amorphous Hf0.9Sn0.1O1.38N0.35 on Si3Ge / ML-r2SCAN with hybrid band edges (remark: a learned potential made the glass; this method failed a lab check) / conduction-band offset ΔE<sub>c</sub> (insulator minus the semiconductor): 1.21 eV
Zr<sub>0.9</sub>P<sub>0.1</sub>O<sub>1.95</sub>/GaN heterojunction / ML-r2SCAN with hybrid band edges (remark: a learned potential made the glass; this method failed a lab check) / conduction-band offset ΔE<sub>c</sub> (insulator minus the semiconductor): 1.57 eV